Surrogate-model predictions

monoclinic HfO2 (space group P21/c), Li on Hf's site next to interstitial Li | ML-estimated hybrid DFT (HSE06) | binding energy for Fermi level in the middle of the gap (> 0 is attractive): 1.87 eV